Within ML-r2SCAN, HfZr2O6 (C2/m) is found to have an electron effective mass of 1.04 m_e.
Ag2HfTeO6 (Fm-3m) was studied in ML-r2SCAN, where its electron effective mass equals 0.33 m_e.
FeRuBr6 (Cm) was studied in ML-r2SCAN+U+rVV10, where its electron effective mass equals 7.1 m_e.
CsNbO3 (P-1) was studied in ML-r2SCAN, where its electron effective mass equals 5.7 m_e.
Within ML-r2SCAN, Li3Si2Ge6P3O25 (P2_1/c) is found to have an electron effective mass of 0.56 m_e.
Cs3TlMo2O8 (P-3m1) was studied in ML-r2SCAN, where its electron effective mass equals 3.2 m_e.
C17H23Cl2N3O2Ba (P1) was studied in ML-r2SCAN+rVV10, where its electron effective mass equals 8.0 m_e.
Ta3SeBr6Cl (P3m1) was studied in ML-r2SCAN+rVV10, where its electron effective mass equals 2.8 m_e.
Within ML-r2SCAN+rVV10, NaZn2AlS4 (Pmn2_1) is found to have an electron effective mass of 0.254 m_e.
Within ML-r2SCAN, LiAcCdBH9 (P63/mmc) is found to have an electron effective mass of 0.63 m_e.
Within ML-r2SCAN+U+rVV10, InTi2Br6 (P-1) is found to have an electron effective mass of 8.8 m_e.
Rb2Cr3O10 (C2/c) was studied in ML-r2SCAN, where its electron effective mass equals 18.7 m_e.
Within ML-r2SCAN+rVV10, Tl2MgGeO4 (I-42m) is found to have an electron effective mass of 0.47 m_e.
Within ML-r2SCAN+rVV10, RbCsSiSe2S (C2/m) is found to have an electron effective mass of 1.18 m_e.
C8H5F3N2 (P3_2) was studied in ML-r2SCAN+rVV10, where its electron effective mass equals 5.7 m_e.
C8H10N8O2 (P2_1/c) was studied in ML-r2SCAN+rVV10, where its electron effective mass equals 5.5 m_e.